Output of a DFT surrogate for materials that may not exist (not simulated directly):

ML-r2SCAN run on scandium palladium tin germanide (Sc2Pd3SnGe4) (space group P-4m2, no. 115) finished: lowest plasmon frequency = 15.4 eV
ML-r2SCAN run on Sc4Ti2BeIn2Co2 (space group Cm, no. 8) finished: abs. cross section per particle volume (small sphere in water, 700–1350 nm) = 4.96 μm²/μm³